{"compound": "SrP2O6", "space_group": "P-31m", "method": "ML-DFT-r2SCAN", "electron band mass [m0]": 0.53}
{"compound": "C7H5Cl2N3", "space_group": "P-1", "method": "ML-r²SCAN+rVV10", "electron band mass [m0]": 5.5}